Machine-learning estimates, not calculations

Compound	Theory	Remark	Work of separation [J/m²]
ThNiSn(100)/NaBr(100) interface	ML-r2SCAN+rVV10	-	0.4
NaLuS$_2$(0001)/BAs(111)B interface	ML-r2SCAN+rVV10	-	0.5
NdSF(001)/SrTiN$_2$(001) interface	ML-r2SCAN+rVV10	-	1
TaMoN(001)/LiBr(100) interface	ML-r2SCAN+rVV10	this method failed a lab check: work of separation	0.5
TmIn$_3$(100)/Ir$_3$Ge$_7$(110) interface	ML-r2SCAN+rVV10	-	2.4
Cmcm ZrGe2(010) on P63mc GaN(11-20)	ML-r2SCAN+rVV10	this method failed a lab check: work of separation	2.8
Im-3m Cr(110) on P-3m1 Ta2C(01-11)	ML-r2SCAN+rVV10	-	4
A15 W(110)/CuInTe$_2$(110) interface	ML-r2SCAN+rVV10	this method failed a lab check: work of separation	2.4
Ti$_2$N(110)/Hf(10$\bar{1}$1) interface	ML-r2SCAN+rVV10	-	3.7
hexagonal La(0001)/CaZn$_2$As$_2$(0001) interface	ML-r2SCAN+rVV10	this method failed a lab check: work of separation	2
TiGa$_3$(001)/InTe(111) interface	ML-r2SCAN+rVV10	-	1.5
Cu3Au(111) on TiSi2(001) (C54 structure)	ML-r2SCAN+rVV10	this method has passed no lab check, and failed one on pairs that react	3.1
Rh(111)/YB$_2$(10$\bar{1}$1) interface	ML-r2SCAN+rVV10	-	4.2
FePt(001)/Ba$_2$ZnN$_2$(101) interface	ML-r2SCAN+rVV10	this method failed a lab check: work of separation	0.6
Fm-3m PbSe(100) on I4/mcm TlInTe2(110)	ML-r2SCAN+rVV10	-	0.5
HoAs(100)/InS(010) interface	ML-r2SCAN+rVV10	this method failed a lab check: work of separation	0.7
PbI$_2$(0001) [4H polytype]/GaAs(110) interface	ML-r2SCAN+rVV10	-	0.2
RbIO$_3$(11$\bar{2}$0)/YCrO$_3$(100) interface	ML-r2SCAN+rVV10	-	1
V$_2$O$_5$(001) covered by Ga(010)	ML-r2SCAN+rVV10	this method failed a lab check: a work of adhesion's change between two substrates	1
C2/c NdNbO4(22-1) on P-3m1 Sm2O2S(0001)	ML-r2SCAN+rVV10	-	1.9
AgGaS$_2$(101)/cubic CuI(100) interface	ML-r2SCAN+rVV10	-	0.4
Fm-3m Th(110) on P-3m1 Ta2C(10-10)	ML-r2SCAN+rVV10	-	4.8
LaCd(100)/CaCN$_2$(01$\bar{1}$2) interface	ML-r2SCAN+rVV10	this method failed a lab check: work of separation	0.8
Mo$_3$Al$_2$C(100)/ferroelectric orthorhombic HfO$_2$(100) interface	ML-r2SCAN+rVV10	this method failed a lab check: work of separation	2.3